Neural-network predictions for real and hypothetical materials (not calculations)

ML-r2SCAN with HSE06 band edges gives a zinc vacancy (VZn) in Ba2ZnO2Br in R-3m (optimal growth conditions for forming the defect) (remark: further charges may be stable) a formation energy E_f of the defect with charge 0 for a Fermi level at the top of the valence band of 2.36 eV. ML-r2SCAN+rVV10 with HSE06 band edges predicts that an indium dopant on a cadmium site (InCd) in Cd2Ge2As3P in C2 (optimal growth conditions for forming the defect) (remark: further charges may be stable) has a formation energy E_f of the defect with charge 0 for a Fermi level at the top of the valence band of 0.59 eV. ML-r2SCAN with HSE06 band edges predicts that a germanium dopant on an oxygen site (GeO) in Li5ReO6 in C2/m (optimal growth conditions for forming the defect) (remark: further charges may be stable) has a formation energy E_f of the defect with charge 0 for a Fermi level at the top of the valence band of 4.20 eV. ML-r2SCAN+rVV10 with HSE06 band edges gives Te on Se's site in Be4TeSe3 in R3m (in the growth that favours it most) (remark: further charges may be stable) a formation energy E_f of the defect with charge 0 for a Fermi level at the top of the valence band of 0.15 eV.